Formula, Symmetry, Case, Theory, Remark, Result
Zn3Mg/a-ZrO2, -, -, ML-r2SCAN, a learned potential made the glass, unrelaxed work of separation 1.58 J m-2
monolayer GaS on NbN(100), -, -, ML-r2SCAN+rVV10, -, unrelaxed work of separation W_sep 1.12 J m-2
2L-VRhTe4, -, -, ML-r2SCAN+rVV10, this method failed a lab check, W_sep 0.417 J m-2
trigonal TlNiAtO6, "P312, No. 149", -, ML-r2SCAN+U, -, bulk elastic modulus 126 GPa
monoclinic SrCo4(TeO3)4Cl2, "C2/c, No. 15", "V_O^×, O-rich", ML-r2SCAN+U, -, formation energy 3.02 eV
orthorhombic Tl2SmCl5, "Pnma, No. 62", (102) surface plane, ML-r2SCAN+rVV10, 4f levels left out, IP 6.61 eV
Sc2IrIn, Fm-3m, -, ML-r2SCAN, -, shear modulus G 35.2 GPa
triclinic Rb5Ba3Te3PbI3O18, "P1, No. 1", -, ML-r2SCAN, -, bulk elastic modulus 31.8 GPa
Li2Rh7Co3, I4/mmm, -, ML-r2SCAN, -, ρ(300 K) 19.4 uOhm cm
a-HfO2-GeO2-Al2O3 (molar ratio 52.7:37.4:9.9), -, -, ML-r2SCAN+rVV10, a learned potential made the glass, density ρ 6.69 g/cm^3
thallium(10-10)/monolayer bismuth telluride, -, -, ML-r2SCAN+rVV10 with HSE06 band edges, this method failed a lab check, n-type SBH -0.81 eV
molybdenum(110)/ruthenium monosilicide (110) (caesium chloride structure), -, -, ML-r2SCAN+rVV10, this method failed a lab check, ideal work of separation 4.64 J m-2
carbon(0001) (P63/mmc) on top of Mg3Nb6O11(01-12) (P-3m1), -, -, ML-r2SCAN+rVV10 with HSE06 band edges, this method failed a lab check, n-type SBH 0.61 eV
CuZn(110)/ruthenium dioxide (110) (rutile structure), -, -, ML-r2SCAN+rVV10, this method failed a lab check, ideal work of separation 1.99 J m-2
orthorhombic NaCoH4, "Imma, No. 74", -, ML-HSE06, -, predicted E_gap 1.65 eV
zirconium nitride (100) (Fm-3m) on top of AgIn5Se8(001) (P-42m), -, -, ML-r2SCAN+rVV10 with HSE06 band edges, this method failed a lab check, n-type SBH 0.18 eV